Surrogate-model predictions

AlB2-type yttrium disilicide (10$\bar{1}$1)/monoclinic bismuth vanadate (010) | surrogate r2SCAN+rVV10 (remark: this method failed a lab check: work of separation) | work of separation: 1.24 J m⁻²
Pm-3m VRh3(100) on I41md TaP(001) | surrogate r2SCAN+rVV10 | work of separation: 5.25 J m⁻²
trigonal germanium dioxide (10$\bar{1}$0)/RbTbS$_2$(10$\bar{1}$4) | surrogate r2SCAN+rVV10 | work of separation: 1.32 J m⁻²
PtTe(0001)/Sr$_2$PdO$_3$(001) | surrogate r2SCAN+rVV10 (remark: this method failed a lab check: work of separation) | work of separation: 0.57 J m⁻²
dinickel silicide (101)/CuRhO$_2$(10$\bar{1}$4) | surrogate r2SCAN+rVV10 (remark: this method failed a lab check: work of separation) | work of separation: 2.72 J m⁻²
tin selenide (100) (Pnma)/RbYS$_2$(0001) | surrogate r2SCAN+rVV10 | work of separation: 0.22 J m⁻²
magnesium(10$\bar{1}$1)/Mo$_2$GaC(0001) | surrogate r2SCAN+rVV10 | work of separation: 3.05 J m⁻²
tantalum dioxide (100)/silica(101) (P4$_1$2$_1$2) | surrogate r2SCAN+rVV10 (remark: this method failed a lab check: work of separation) | work of separation: 2.76 J m⁻²
hexagonal cobalt(0001)/Ti$_2$GaN(0001) | surrogate r2SCAN+rVV10 | work of separation: 5.28 J m⁻²
vanadium(110)/lutetium titanate (110) | surrogate r2SCAN+rVV10 (remark: this method failed a lab check: work of separation) | work of separation: 1.87 J m⁻²
Ca(111) on BaSO4(100) (baryte structure) | surrogate r2SCAN+rVV10 (remark: this method failed a lab check: a work of adhesion's change between two substrates) | work of separation: 1.03 J m⁻²
LaRh$_2$(100)/LaZn(110) | surrogate r2SCAN+rVV10 | work of separation: 2.8 J m⁻²